Estimates, from a fitted model

Columns: ML-estimated band gap [electron volts]; ML-estimated Debye temperature [K]; ML-estimated mean atomic volume [Å³]; ML-estimated linear thermal expansion coefficient [×10⁻⁶ K⁻¹]
trigonal Ag1.2K0.8F (P-3m1), 2.4 222 19.2 31.8
GdKGeSe4, 2.3 178 29 18.3
TeBrO, 2.6 167 24 25.3
AlBrO, 6.4 321 18.4 16.9
NaInW2O6, 1.1 400 11.8 8.9
Al2Ba3O6, 5.3 351 16.2 12.0
LaBa4Si3SbSe13, 2.1 200 29 15.0
cubic Zn2Ag4Cu6Sb4S13 (I-43m), 1.4 225 20 10.7
NbSr2NO3, 1.9 446 14.7 11.3
Cs8Ti2Si6Bi3S30, 1.8 190 28 21.7
orthorhombic GaTb3S6 (Cmc21), 2.8 291 23 11.0
Sr3As2S8, 2.4 260 25 16.3
Sm0.9Bi1.1S3, 1.0 230 24 13.2
I-42d Zn0.98Mg0.02SiAs2, 1.8 344 22 6.5
EuLa2O4, 2.3 335 16.6 12.3
Li2Ga2SiS6, 4.1 334 20 10.2
RbAg5Te3, 0.61 136 27 27.6
Cs3Bi1.8Sb0.2Br9, 2.6 122 38 35.4
Ba0.9Pb0.1Ga2SiTe6, 1.3 170 33 13.8
YNaGeO4, 5.3 436 14.0 9.0
Ibam Tl2Cu2GeS4, 1.7 218 22 13.2
W0.85Mo0.15S2, 2.1 268 17.7 7.1
KFe(BrO3)4, 2.7 248 15.4 28.7
K3CeAs2Se8, 1.6 159 31 26.1